Surrogate-model predictions

With ML-predicted hybrid DFT (HSE06), we obtain for O on Hf's site next to Y on Hf's site in HfO2 [Pca21] a binding energy (positive if they attract) (O_Hf(0) + Y_Hf(-1) → O_Hf–Y_Hf(-1)) of 0.53 eV.